Estimates, from a fitted model

# ML-estimated ion-clamped dielectric constant
ZnFe2F6 | 2.21
MgCd2Sb2 | 17.0
Ga0.83In0.17P | 9.1
Ba2GeSb6Te13 | 24.8
BaGd2B2O7 | 3.49
BaS0.03I1.97 | 3.90
Pb0.71Sn0.29S | 16.7
K5FeTe4 (No. 61) | 4.25
Cl4Na2O8Pd | 3.14
Co0.79O4Rh2.21 | 6.8
KGaS2 | 4.07
RbBaF3 | 2.03
Zn3Se2Ir | 10.6
antimony(V) fluoride | 2.03
CuIn5S7 | 7.0
MgSnTe2 | 14.5
Ba2CdN2 | 6.7
Mg4AgICl2N2 | 4.20
Sr0.94Mn1.15Te0.85O6 | 4.00
KTl4Te6PSe2 | 10.1
Ga2FeTe4 | 10.0
Ru0.9W0.1S1.96 | 13.7
LaFe4O12 | 6.9
SrMg7O12 | 2.99
NbGeHO5 | 3.86
Lu0.1Dy0.9VO4 | 3.99
NaGaS2 | 4.25
Hf0.7Y0.3O1.9 | 4.24
FeI3 | 6.0
C2/m Br3Rh | 6.0
Tl0.22P1.78S3 | 5.7
Lu2CuO4 | 5.8